Estimates, from a fitted model

ML-estimated band gap [eV]:
Cu$_{1.71}$Ag$_{0.29}$ZnSnS$_{4}$: 1.49
SrV0.05Sn0.95O3: 3.92
Br2.75Cl0.25Pr: 4.78
Fe$_{4}$Na$_{3}$S$_{2}$O$_{12}$: 3.01
Ba$_{0.95}$Sr$_{0.05}$CoS$_{2}$ (space group P4/nmm, no. 129): 1.01
Mg$_{0.1}$Ga$_{1.9}$O$_{3}$: 5.08
CuS$_{2}$N$_{2}$: 2.59
Te$_{0.95}$Se$_{0.05}$ (space group Im$\bar{3}$m, no. 229): 0.33
Ca$_{2}$Si$_{3}$Ge$_{0.3}$Pb$_{0.7}$O$_{9}$: 5.02
Sr$_{2}$La$_{4}$HCO$_{9}$: 4.41
AgCd$_{3}$ZnCeP$_{4}$: 0.98
Nd$_{2}$P$_{2}$Cl$_{2}$O$_{7}$: 6.78
SrCaSO: 4.35
Al$_{0.92}$Ga$_{0.08}$P$_{0.559}$Sb$_{0.441}$: 1.67
Sr$_{0.4}$Eu$_{0.6}$O: 1.53
Gd$_{3}$WO$_{6}$Br$_{2.4}$I$_{0.6}$ (space group P6$_{3}$/m, no. 176): 3.13
In$_{0.2}$Ga$_{0.8}$O$_{2}$: 3.93
CrP0.85V0.15O4: 2.79
Mg0.99Fe0.01S: 4.83
Zr$_{2}$SiGe$_{2}$C$_{5}$: 1.48
NbCuO2: 1.19
Ca$_{0.4}$Cd$_{0.6}$S: 2.99
Bi$_{4}$Ag$_{2}$Ti$_{4}$O$_{15}$: 2.87
TaGaBa$_{2}$O$_{6}$: 4.32
Cs$_{0.99}$Rb$_{0.01}$Dy$_{2}$Ag$_{3}$Te$_{5}$: 1.26
Pb$_{3}$AgGaMg$_{6}$O$_{14}$: 2.60
NdAgTe$_{2}$ (space group R$\bar{3}$m, no. 166): 1.17
BaEuCoO4: 1.83
EuRbF$_{3}$: 3.03
LiBrO$_{4}$: 4.33
EuCs$_{4}$Br$_{6}$: 3.42
EuCaSbO: 0.84